Estimated by a model fitted to DFT

{"compound": "CoAl(110)–SrMoO4(001) (scheelite type) interface", "method": "ML-r2SCAN+rVV10", "remark": "this method failed a lab check: a work of adhesion's change between two substrates", "work of separation W_sep [J m⁻²]": 0.76}
{"compound": "Pd3S(001) covered by Ni2In3(01-11)", "method": "ML-r2SCAN+rVV10", "work of separation W_sep [J m⁻²]": 2.62}
{"compound": "I4/mmm TiAl3(101) on C2/m NbAs2(20-1)", "method": "ML-r2SCAN+rVV10", "work of separation W_sep [J m⁻²]": 2.81}
{"compound": "I-4 Ni3P(101) on Immm CsS(010)", "method": "ML-r2SCAN+rVV10", "remark": "this method failed a lab check: work of separation", "work of separation W_sep [J m⁻²]": 1.26}
{"compound": "Fm-3m Au(100) on P3121 IrGe4(10-11)", "method": "ML-r2SCAN+rVV10", "work of separation W_sep [J m⁻²]": 1.93}
{"compound": "RbAlF4(111) covered by BaGeF6(01-12)", "method": "ML-r2SCAN+rVV10", "work of separation W_sep [J m⁻²]": 0.6}
{"compound": "BeTe(110) covered by tetragonal MoO2(100)", "method": "ML-r2SCAN+rVV10", "remark": "this method failed a lab check: work of separation", "work of separation W_sep [J m⁻²]": 0.81}
{"compound": "Sb(0001) covered by CoGa3(111)", "method": "ML-r2SCAN+rVV10", "work of separation W_sep [J m⁻²]": 0.91}
{"compound": "SrAs(10-10) covered by Zr2Si(101)", "method": "ML-r2SCAN+rVV10", "remark": "this method failed a lab check: work of separation", "work of separation W_sep [J m⁻²]": 1.81}
{"compound": "Li3TaO4(001) covered by HfTe3(001)", "method": "ML-r2SCAN+rVV10", "remark": "this method failed a lab check: work of separation", "work of separation W_sep [J m⁻²]": 0.36}
{"compound": "Na2Se(110) covered by Zr5Al3C(10-10)", "method": "ML-r2SCAN+rVV10", "remark": "this method failed a lab check: work of separation", "work of separation W_sep [J m⁻²]": 1.05}
{"compound": "TcP3(100) covered by HfGe2(010)", "method": "ML-r2SCAN+rVV10", "remark": "this method failed a lab check: work of separation", "work of separation W_sep [J m⁻²]": 2.4}
{"compound": "Pd(001) on C-ended W2C(110) (ζ-Fe2N structure)", "method": "ML-r2SCAN+rVV10", "remark": "this method has passed no lab check, and failed one on pairs that react", "work of separation W_sep [J m⁻²]": 3.62}
{"compound": "CuBSe2(101) covered by BeSe(110)", "method": "ML-r2SCAN+rVV10", "work of separation W_sep [J m⁻²]": 0.45}
{"compound": "Ba3Nb2O8(0001) covered by NiTe2(0001)", "method": "ML-r2SCAN+rVV10", "remark": "this method failed a lab check: work of separation", "work of separation W_sep [J m⁻²]": 0.3}
{"compound": "Pbcn W2C(101) on P-3m1 Co2AlSi2(11-20)", "method": "ML-r2SCAN+rVV10", "work of separation W_sep [J m⁻²]": 3.82}
{"compound": "Pm-3m ThRh3(100) on I4/mmm Na2HgO2(001)", "method": "ML-r2SCAN+rVV10", "remark": "this method failed a lab check: work of separation", "work of separation W_sep [J m⁻²]": 0.99}
{"compound": "Ta3Al2C(110) covered by YZn(110)", "method": "ML-r2SCAN+rVV10", "work of separation W_sep [J m⁻²]": 3.34}
{"compound": "CaF2(110) covered by RbNdSe2(10-14)", "method": "ML-r2SCAN+rVV10", "work of separation W_sep [J m⁻²]": 0.54}
{"compound": "KH(110) covered by AgGaS2(101)", "method": "ML-r2SCAN+rVV10", "work of separation W_sep [J m⁻²]": 0.83}
{"compound": "ScTe(10-10) covered by FePt(001)", "method": "ML-r2SCAN+rVV10", "work of separation W_sep [J m⁻²]": 1.57}
{"compound": "Fm-3m K2PtCl6(111) on Pnma SrZnO2(001)", "method": "ML-r2SCAN+rVV10", "work of separation W_sep [J m⁻²]": 0.82}
{"compound": "BaS(100) covered by Nb(110)", "method": "ML-r2SCAN+rVV10", "remark": "this method failed a lab check: work of separation", "work of separation W_sep [J m⁻²]": 1.17}
{"compound": "P-421c Pd4S(110) on Immm Na2PtO2(011)", "method": "ML-r2SCAN+rVV10", "remark": "this method failed a lab check: work of separation", "work of separation W_sep [J m⁻²]": 1.3}